Machine-learning estimates, not calculations

Fd-3m TiW(110) [bcc (110)] on top of P2_1/c Pt5Se4(001) was studied in surrogate r2SCAN+rVV10, where its work of separation per unit area equals 3.66 J m-2.
Ccce AuSn4(010) on P42/m PdS(001) was studied in surrogate r2SCAN+rVV10 (remark: this method failed a lab check: work of separation), where its work of separation per unit area equals 1.44 J m-2.
Within surrogate r2SCAN+rVV10, a film of NiAl(110) on Pd2Si(10−11) (remark: this method has passed no lab check, and failed one on pairs that react) is found to have an interface separation energy of 2.95 J m-2.
Within surrogate r2SCAN+rVV10, P-3m1 Sm2O2S(01-11) on top of P6_3mc ZnO(11-20) is found to have a work of separation per unit area of 1.29 J m-2.
Cmc2_1 WP2(021) on top of Pm-3m HoHg(100) was studied in surrogate r2SCAN+rVV10, where its work of separation per unit area equals 3.46 J m-2.
Within surrogate r2SCAN+rVV10, I4/mcm V5Si3(101) on top of P-31m SrSb2O6(11-20) (remark: this method failed a lab check: work of separation) is found to have a work of separation per unit area of 3.39 J m-2.
Within surrogate r2SCAN+rVV10, Fm-3m K2Se(111) on top of Fm-3m HgF2(111) is found to have a work of separation per unit area of 0.7 J m-2.
Pm-3m RbMnF3(100) on top of Fdd2 Sr3As4(110) was studied in surrogate r2SCAN+rVV10, where its work of separation per unit area equals 0.96 J m-2.